* Hf5N8Sr2 (Cc, #9), neutral N-site vacancy, N-rich conditions: ML-r²SCAN formation energy E_f 3.41 eV
* ScAlSe3 (Ama2): ML-r²SCAN+rVV10 enthalpy of formation -1.48 eV atom⁻¹
* RbCrUO6(PO3) (P21/c): ML-HSE estimated electronic band gap 3.90 eV
* TmZnAsO (Cmcm): ML-HSE (remark: 4f levels left out) estimated electronic band gap 1.35 eV
* O7Sb3Ta (C2221, #20): ML-G0W0 with spin-orbit coupling estimated electronic band gap 3.22 eV
* amorphous La-Si-O-N (cation ratio La:Si = 52:48, N/(N+O) = 0.12): ML-r²SCAN (remark: a learned potential made the glass) formation energy per atom (ΔE_f) -3.15 eV atom⁻¹
* AlCl3O9S3 (P-3, #147): ML-HSE estimated electronic band gap 6.38 eV
* amorphous B61Au39 at 2.067 g/cm³: ML-r²SCAN+rVV10 (remark: a learned potential made the glass) Young's modulus (Y) 117 GPa
* Al7InSb8 (F-43m, #216): ML-HSE estimated electronic band gap 1.55 eV
* P solute in Cu at 700 K: ML-r²SCAN free energy of grain boundary segregation -0.85 eV
* amorphous Ge32Sb33Te35: ML-r²SCAN+D3 (remark: a learned potential made the glass) estimated energy gap excluding band tails 0.94 eV
* CdCl2 (R-3m, #166), T = 300 K: ML-r²SCAN+rVV10 κ_lat without phonon-isotope scattering 2.87 W/m-K
* Si1−xGex (x = 0.125)/Si1−xGex (x = 0.25) interface grown on Si0.75Ge0.25(001): ML-HSE06 with spin–orbit coupling (remark: this method failed a lab check) barrier height for holes going from the first layer to the second layer -0.08 eV
* Ag2Pt3Sn5 (Ibam, #72): ML-r²SCAN ħω_p (r²SCAN) 3.95 eV
* MoPdRh (Imm2, #44): ML-r²SCAN Drude plasma frequency 6.23 eV
* In2P2Sr (P63/mmc, #194), C replacing P, growth conditions giving the lowest defect formation energy: ML-r²SCAN+rVV10 with HSE06 band edges (remark: further charges may be stable) formation energy for E_F in the middle of the band gap 1.84 eV